Estimated by a model fitted to DFT

ML-predicted HSE06 gives an In-on-Hf substitution paired with a Hf-site vacancy in monoclinic hafnium dioxide in P2₁/c an association energy for (In_Hf-V_Hf)⁻ formed from In_Hf⁻ + V_Hf⁰ (energy released on pairing) of 0.23 eV.

ML-estimated HSE06 predicts that N on C's site next to Zn on Si's site in 4H-SiC in P63mc has an association energy for (N_C-Zn_Si)⁰ formed from N_C⁺ + Zn_Si⁻ (energy released on pairing) of 1.3 eV.